Properties predicted by machine learning for real and hypothetical materials (not simulated directly):

Compound & Space group & Theory & Ideal PCE at 0.5 μm absorber thickness (direct transitions only) [%] \\
\hline
C12H24B2F8GdTl5O21 & R32, no. 155 & ML-r2SCAN+rVV10 shifted to the HSE06 gap & 0 \\
Mn8H16Br2S2Se & C2/c, no. 15 & ML-r2SCAN+rVV10 shifted to the HSE06 gap & 4 \\
KH3 & Cmcm & ML-r2SCAN shifted to the HSE06 gap & 0 \\
MgBrCl (magnesium bromide chloride) & P3m1, no. 156 & ML-r2SCAN+U+rVV10 shifted to the HSE06 gap & 0 \\
YBeThN3 (yttrium beryllium thorium nitride) & P21/m, no. 11 & ML-r2SCAN shifted to the HSE06 gap & 13 \\
Cs3Fr5H8 (cesium francium hydride) & R-3m, no. 166 & ML-r2SCAN+rVV10 shifted to the HSE06 gap & 5 \\
BaHg3F6 (barium mercury fluoride) & Cmmm, no. 65 & ML-r2SCAN shifted to the HSE06 gap & 3 \\
Re3RbCs2H6Cl24 & Pm, no. 6 & ML-r2SCAN+rVV10 shifted to the HSE06 gap & 15 \\
SrCuCo2F8 & P-1 & ML-r2SCAN+U shifted to the HSE06 gap & 0 \\
C21H12ClN3Se & P-1, no. 2 & ML-r2SCAN+rVV10 shifted to the HSE06 gap & 12 \\
CdFe(CO3)2 & P-1 & ML-r2SCAN+U shifted to the HSE06 gap & 0 \\
Rb3Sr2MgB3S3O6 & P1 & ML-r2SCAN shifted to the HSE06 gap & 0 \\